Surrogate-model predictions

monoclinic ZrO2, P-on-Zr substitution as a nearest neighbour of a single Cl atom replacing O; estimated HSE06 (remark: shallow levels aren't counted); transition level above valence band (0/-2) 4.56 eV
HfZrO4 (Pc), one F atom in place of a host O atom as a nearest neighbour of one N atom in an interstitial position, an ordered alloy; ML-HSE06 (remark: shallow levels aren't counted); thermodynamic charge transition level (+4/+3) from the valence band 1.1 eV
4H-SiC, nearest-neighbour configuration of Sc substituting for C and the C monovacancy; ML-predicted HSE06 (remark: shallow levels aren't counted); ε(+1/0) referenced to the valence band edge 1.78 eV
ZnTe (F-43m), Be_i interstitial beside Mo substituting for Zn; ML-estimated HSE06 (remark: shallow levels aren't counted); thermodynamic +2/+1 level above the valence band 1.27 eV
zinc-blende GaP, interstitial Ni immediately neighbouring a single S atom replacing P; ML-predicted HSE06 (remark: shallow levels aren't counted); transition level above valence band (+2/+1) 0 eV
wurtzite AlN (P63mc), nearest-neighbor pair of a Si_N substitution and a Si atom occupying an Al site; surrogate HSE06 (remark: shallow levels aren't counted); thermodynamic charge transition level (+1/0) from the valence band 1.83 eV
crystalline InGaZnO4, with Ga and Zn ordered in rows, one Li atom in place of a host In atom immediately neighbouring substitutional Te on the O site; ML-HSE06 (remark: shallow levels aren't counted); transition level above valence band (0/-1) 2.12 eV
wurtzite BeO (P63mc), Li_Be substitutional defect directly beside Cd occupying one Be site; surrogate HSE06 (remark: shallow levels aren't counted); +1/0 level relative to the VBM 0.61 eV
alpha-quartz GeO2 (P3121), S on O's site next to interstitial vanadium (V, which isn't a vacancy); ML-HSE06 (remark: shallow levels aren't counted); (2+/1+) charge transition level above the VBM 3.05 eV
anatase TiO2, single Mg atom replacing Ti and one Cl atom in place of a host O atom side by side; estimated HSE06 (remark: shallow levels aren't counted); E(+3/+1) − E_VBM 1.08 eV
bixbyite In2O3 (Ia-3), K on In's site next to a vacancy of O; estimated HSE06 (remark: shallow levels aren't counted); ε(+1/0) referenced to the valence band edge 0.48 eV
fluorite CaF2, nearest-neighbor pair of a Li atom at an interstitial site and interstitial Co; surrogate HSE06 (remark: shallow levels aren't counted); thermodynamic +1/0 level above the valence band 7.61 eV
bulk hexagonal BN, Cu on B's site next to N on B's site; ML-estimated HSE06 (remark: shallow levels aren't counted); energy of the -1/-2 transition above the valence band top 4.23 eV
bixbyite Y2O3, N on O's site next to Zn on Y's site; ML-HSE06 (remark: shallow levels aren't counted); transition level above valence band (+5/+4) 0.12 eV
zinc-blende GaAs (F-43m), gallium on the arsenic site beside fluorine at an arsenic site; ML-predicted HSE06 (remark: shallow levels aren't counted); +2/+1 ionization level above the VBM 0.03 eV
β-Si3N4, C_N-Zr_Si complex; estimated HSE06 (remark: shallow levels aren't counted); 0/-1 thermodynamic level (from VBM) 1.87 eV
zinc-blende ZnS (F-43m), F on S's site next to a vacancy of S; estimated HSE06 (remark: shallow levels aren't counted); energy of the +1/-1 transition above the valence band top 2.6 eV
o-HfO2 (Pca21), interstitial Li next to interstitial Na; surrogate HSE06 (remark: shallow levels aren't counted); +2/0 charge-state transition energy above the VBM 5.24 eV
alpha-Al2O3, Ca on Al's site next to Fe on Al's site; estimated HSE06 (remark: shallow levels aren't counted); -2/-3 level relative to the VBM 7.89 eV
molybdenite (MoS2) (P63/mmc), Ba_Mo substitution next to tantalum on the molybdenum site; ML-estimated HSE06 (remark: shallow levels aren't counted); -1/-2 ionization level above the VBM 0.9 eV
2H-WS2 (#194), defect pair of a Sn substitutional on W and a vanadium interstitial; ML-hybrid DFT (HSE06) (remark: shallow levels aren't counted); transition level above valence band (0/-1) 1.48 eV
C (Fd-3m), Se occupying one C site paired with one N atom in place of a host C atom at nearest-neighbour distance; ML-predicted HSE06 (remark: shallow levels aren't counted); thermodynamic charge transition level (+2/+1) from the valence band 0.68 eV
wurtzite GaN, single Y atom replacing Ga and W on the Ga sublattice side by side; estimated HSE06 (remark: shallow levels aren't counted); transition level above valence band (+2/+1) 1.88 eV
c-Si, Au on Si's site next to interstitial Ni; ML-predicted HSE06 (remark: shallow levels aren't counted); E(0/-1) − E_VBM 0.61 eV